Output of a DFT surrogate for known or invented materials (not first-principles results):

Calculations on glassy Ta0.87La0.13O2.37 with ML-r2SCAN+rVV10 (remark: a learned potential made the glass) yield a formation energy of -3.13 eV atom⁻¹. With ML-r2SCAN+rVV10, we obtain for glassy Ge36P23Se22Te19 (remark: a learned potential made the glass) a formation energy of 0.03 eV atom⁻¹. Calculations on amorphous Ge20In6Se57Te17 with ML-r2SCAN+rVV10 (remark: a learned potential made the glass) yield a formation energy of -0.17 eV atom⁻¹. Calculations on glassy Hf0.54Ti0.28Zr0.18O2 with ML-r2SCAN+rVV10 (remark: a learned potential made the glass) yield a formation energy of -3.61 eV atom⁻¹. With ML-r2SCAN+rVV10, we obtain for glassy N (density 3.044 g/cm³) (remark: a learned potential made the glass) a formation energy of 0.01 eV atom⁻¹. With ML-r2SCAN+rVV10, we obtain for glassy Al0.8La0.2OxNy (N/(N+O) = 0.39) (remark: a learned potential made the glass) a formation energy of -2.54 eV atom⁻¹. Calculations on glassy ZrO2-La2O3-HfO2 (17 mol% La2O3 and 11.7 mol% HfO2, balance ZrO2) with ML-r2SCAN+rVV10 (remark: a learned potential made the glass) yield a formation energy of -3.72 eV atom⁻¹. Calculations on glassy Sb32Se27Te41 with ML-r2SCAN+rVV10 (remark: a learned potential made the glass) yield a formation energy of -0.06 eV atom⁻¹. With ML-r2SCAN+rVV10, we obtain for amorphous Si71B18Al11 oxynitride with 20% N (remark: a learned potential made the glass) a formation energy of -2.46 eV atom⁻¹. Calculations on amorphous B60Si40 oxynitride with 10% N with ML-r2SCAN+rVV10 (remark: a learned potential made the glass) yield a formation energy of -2.50 eV atom⁻¹. With ML-r2SCAN+rVV10, we obtain for amorphous In83Sn12Ga5 oxide (remark: a learned potential made the glass) a formation energy of -1.78 eV atom⁻¹. Calculations on glassy Ta0.31Si0.3Ti0.25Y0.14OxNy (N/(N+O) = 0.5) with ML-r2SCAN+rVV10 (remark: a learned potential made the glass) yield a formation energy of -2.27 eV atom⁻¹. Calculations on glassy B0.45Si0.32Zr0.23OxNy (N/(N+O) = 0.81) with ML-r2SCAN+rVV10 (remark: a learned potential made the glass) yield a formation energy of -1.47 eV atom⁻¹. Calculations on glassy Hf0.78Si0.13Zr0.09O2 with ML-r2SCAN+rVV10 (remark: a learned potential made the glass) yield a formation energy of -3.62 eV atom⁻¹. With ML-r2SCAN+rVV10, we obtain for glassy Ag3Hf22Se15Te60 (remark: a learned potential made the glass) a formation energy of -0.50 eV atom⁻¹. With ML-r2SCAN+rVV10, we obtain for glassy Nb2O5-SiO2-GeO2 (34.2 mol% Nb2O5 and 21.5 mol% GeO2, balance SiO2) (remark: a learned potential made the glass) a formation energy of -2.70 eV atom⁻¹. Calculations on glassy Ge35S18Sb41Te6 with ML-r2SCAN+rVV10 (remark: a learned potential made the glass) yield a formation energy of 0.04 eV atom⁻¹. With ML-r2SCAN+rVV10, we obtain for glassy Sn0.81Zn0.19O1.81 (remark: a learned potential made the glass) a formation energy of -1.71 eV atom⁻¹. Calculations on glassy Mo56N20Ti24 with ML-DFT (r2SCAN) (remark: a learned potential made the glass) yield a formation energy of -0.27 eV atom⁻¹. Calculations on glassy Al0.78Sc0.22O1.5 with ML-r2SCAN+rVV10 (remark: a learned potential made the glass) yield a formation energy of -3.36 eV atom⁻¹. Calculations on amorphous P77Ni23 oxynitride with 52% N with ML-r2SCAN+rVV10 (remark: a learned potential made the glass) yield a formation energy of -1.42 eV atom⁻¹. With ML-r2SCAN+rVV10, we obtain for glassy La2O3-TiO2-Ta2O5 (31.6 mol% La2O3 and 18.8 mol% Ta2O5, balance TiO2) (remark: a learned potential made the glass) a formation energy of -3.49 eV atom⁻¹. Calculations on glassy Al0.52Hf0.32Si0.16OxNy (N/(N+O) = 0.5) with ML-r2SCAN+rVV10 (remark: a learned potential made the glass) yield a formation energy of -2.33 eV atom⁻¹. With ML-r2SCAN+rVV10, we obtain for amorphous Zr90Hf10 oxynitride with 16% N (remark: a learned potential made the glass) a formation energy of -3.33 eV atom⁻¹. With ML-r2SCAN+rVV10, we obtain for amorphous Y oxynitride with 30% N (remark: a learned potential made the glass) a formation energy of -3.07 eV atom⁻¹. With ML-r2SCAN+rVV10, we obtain for amorphous LuSiHfOx (Lu:Si:Hf = 81:11:8) (remark: a learned potential made the glass) a formation energy of -3.64 eV atom⁻¹. With ML-DFT (r2SCAN), we obtain for melt-quenched amorphous Fe69Nb13P18 (remark: a learned potential made the glass) a formation energy of -0.13 eV atom⁻¹. With ML-DFT (r2SCAN), we obtain for amorphous Co53Fe28Ta19 (remark: a learned potential made the glass) a formation energy of 0.06 eV atom⁻¹. With ML-r2SCAN+rVV10, we obtain for glassy Ge20Si11Te69 (remark: a learned potential made the glass) a formation energy of 0.05 eV atom⁻¹. Calculations on glassy Hf0.98Sc0.02O1.99 with ML-r2SCAN+rVV10 (remark: a learned potential made the glass) yield a formation energy of -3.73 eV atom⁻¹. Calculations on glassy SiO2-Nb2O5 (26.6 mol% Nb2O5, balance SiO2) with ML-r2SCAN+rVV10 (remark: a learned potential made the glass) yield a formation energy of -2.89 eV atom⁻¹. Calculations on amorphous Sb72Nb3Te12Se13 with ML-r2SCAN+rVV10 (remark: a learned potential made the glass) yield a formation energy of 0.03 eV atom⁻¹.